Task: estimate the ML-r2SCAN+rVV10 result for rhombohedral Li3PbTl3Br8 (R-3m).
Answer: volume per atom 30.2 A^3/atom

Task: estimate the ML-DFT-r2SCAN result for orthorhombic Al2PtIr3 (Pmc21).
Answer: volume per atom 13.9 A^3/atom

Task: estimate the ML-DFT-r2SCAN result for monoclinic Rh9IrGaAl9Mg4 (Pm).
Answer: volume per atom 14.4 A^3/atom

Task: estimate the ML-DFT-r2SCAN result for hexagonal TeCuSb (P63/mmc).
Answer: volume per atom 26.1 A^3/atom

Q: What does ML-DFT-r2SCAN give for Ra6HgAs2 (C2/m)?
A: The volume per atom is 51.6 A^3/atom.

Q: What does ML-r2SCAN+U give for tetragonal V2AuCaO8 (I-4m2)?
A: The volume per atom is 13.4 A^3/atom.

Task: estimate the ML-r2SCAN+rVV10 result for Sr2Cd2As3 (C2/m).
Answer: volume per atom 26.2 A^3/atom

Task: estimate the ML-r2SCANh result for rhombohedral CdCs2Br5 (R3).
Answer: volume per atom 39.3 A^3/atom

Q: What does ML-r2SCAN+rVV10 give for NaV5As3RhO22 (Pnma)?
A: The volume per atom is 12.9 A^3/atom.

Task: estimate the ML-DFT-r2SCAN result for orthorhombic Al6Ta3W2 (Cmmm).
Answer: volume per atom 15.9 A^3/atom

Q: What does ML-r2SCAN+rVV10 give for monoclinic AlCs3S3 (C2/m)?
A: The volume per atom is 34.4 A^3/atom.

Task: estimate the ML-r2SCAN+rVV10 result for rhombohedral Ti4Se3O (R-3m).
Answer: volume per atom 15.8 A^3/atom